Formula  Space group  Method  Surface energy [J/m2]
BaAgAsO4(111) surface  #63  ML-r2SCAN  0.53